To the reader: each result here is what a machine-learned model estimates the named functional would give, not a calculation or measurement. Some random noise has been added.

Q: What is the estimated r2SCAN+rVV10 relaxed separation work for AlF₃(01-12) (rhombohedral trifluoride structure) covered first with Ti at 0.30 monolayer coverage and then with Sn(100) (remark: this method failed a lab check: a work of adhesion's change between two substrates)? A: about 0.6 J/m^2.
Estimated DFT-r2SCAN predicts the relaxed work of separation (cost per unit area of detaching the film, with the impurity on the more favourable face) for Ir(001)/VN(110) (rock salt structure) with B impurities at 1.1e15 cm⁻² between film and substrate (remark: not checked against measurements) to be about 3.0 J/m^2.
Estimated DFT-r2SCAN predicts the interfacial segregation energy (energy at the preferred interface site, taking the semiconductor interior as zero) for the Y₂In (relaxed from COD 1539401)/Si(111) heterointerface hosting Mg on a host lattice site (remark: an idealized interface) to be about -3.1 eV.
In the estimated DFT-r2SCAN description of the Au_i defect placed at the CaAg-on-Ge(001) interface (remark: an idealized interface), the segregation energy (dopant energy at the best interface site minus that inside the semiconductor) is -3.7 eV.
The estimated DFT-HSE06 E_bind for neutral defects (positive = bound) for the Mn–Sb complex (Mn_{i}–Sb_{Ti}) in anatase TiO2 (I41/amd) is 0.1 eV.
For Pt(001) on HfSiO₄(100) (zircon structure) with 4.3 O atoms per square nanometre between them (remark: this method failed a lab check: a work of adhesion's change between two substrates), the separation energy per unit area (after relaxation, impurity kept on the side that minimizes the energy) at the estimated r2SCAN+rVV10 level of theory is 1.5 J/m^2.
System: P on Ge's site next to Se on Ge's site in diamond-cubic Ge (Fd-3m); functional: estimated DFT-HSE06; binding energy (positive = bound) for neutral defects: 0.96 eV.
The estimated DFT-HSE06 result for the binding energy (positive if they attract) (between neutral defects) of F on O's site next to interstitial Ni in rhombohedral LaAlO3 (R-3c) is 0.3 eV.
